Calculated results with some random noise added

{"compound": "Hf0.5Zr0.5O2 in hafnia's polar orthorhombic form, with Hf and Zr in alternate (001) planes", "system": "nearest-neighbor pair of Ta substituting for Hf and Si substituting for Hf", "method": "approximate HSE06", "remark": "some electrons of Si_Hf–Ta_Hf(-2) may be the host's own; some electrons of Si_Hf(-2) may be the host's own", "energy lowering upon pairing, Si_Hf(-2) + Ta_Hf(0) → Si_Hf–Ta_Hf(-2) [eV]": 0.02}
{"compound": "m-HfO2", "system": "single Sc atom replacing Hf adjacent to Nb occupying one Hf site", "method": "approximate HSE06", "binding energy (Fermi level at the conduction band's bottom) [eV]": 0}
{"compound": "sapphire (Al2O3)", "system": "Ga substituting for Al next to substitutional Si on the Al site", "method": "approximate HSE06", "binding energy associated with Ga_Al(0) + Si_Al(-1) → Ga_Al–Si_Al(-1) [eV]": -0.25}
{"compound": "β-Ga2O3", "system": "single Ti atom replacing Ga and Zn on the Ga sublattice side by side", "method": "approximate HSE06", "binding energy of the complex formed via Ti_Ga(0) + Zn_Ga(-1) → Ti_Ga–Zn_Ga(-1) [eV]": -0.11}